These calculated values have been blurred a little, so none is exact

ferroelectric orthorhombic hafnium oxide, Si–Ti complex (Si_{Hf}–Ti_{Hf}) | approximate HSE06 hybrid DFT | trap level E_t − E_v (-/0) 4.14 eV